Values estimated by a neural network for known or invented materials

With ML-HSE06+SOC, we obtain for the InGaAs (56.25% In)/GaAsSb (12.5% Sb) interface, coherently strained to (001)-oriented GaAs (remark: this method failed a lab check) an E_v(In0.5625Ga0.4375As) - E_v(GaAs0.875Sb0.125) of -0.01 eV.

Calculations on the (10-1) surface of Cs2Ti3Se6 (space group C2/m) with an ML model of the study of adsorption in HSE06+D4 (starting from r2SCAN+rVV10's structures) yield a HSE06-D4 E_ad of O of -0.04 eV.

Calculations on a cubic C(111)/tetragonal Cu2S(101) stack with ML-r2SCAN+rVV10 with HSE06 band edges yield an E_v(C) - E_v(Cu2S) of -0.65 eV.

With ML-r2SCANh, we obtain for Cu2MgTiO4 (space group Pmn21) a formation enthalpy of -2.13 eV atom⁻¹.

With ML-r2SCAN, we obtain for ZnIn5S8 (11-23) (space group R-3m) a surface energy of 0.28 J/m².

Calculations on the (010) surface of ZnAg2SiS4 (space group I222) with an ML model of the study of adsorption in HSE06 (starting from r2SCAN's structures) yield a DFT-HSE06 adsorption energy of atomic chlorine of 0.59 eV.

With ML-r2SCAN, we obtain for CsSb2S4 (100) (space group P-1) a surface energy of 0.17 J/m².

Calculations on the (11-20) surface of Mg2Ag3Hg3Ir2F21 (space group R3c) with ML-r2SCAN+rVV10 yield an ionization energy of 6.93 eV.

With ML-r2SCAN, we obtain for the phosphorus–nitrogen anti-site defect pair in C4H5N2O3P (space group P21/c) (charge: 0) a formation energy of a pair of neighbouring anti-site defects of 5.26 eV.

Calculations on NaCoFeF6 (space group C2) (T = 300 K) with ML-r2SCAN+U yield an isotopically pure κ_ph of 2.39 W m⁻¹ K⁻¹.

With ML-r2SCAN+rVV10, we obtain for amorphous Zr59Hf19Ta14Al8 oxide (remark: a learned potential made the glass) a mass density ρ_m of 6.56 g/cm3.

With ML-r2SCAN and HSE06, we obtain for BaNiF5 (space group P1) a static k value of 8.3.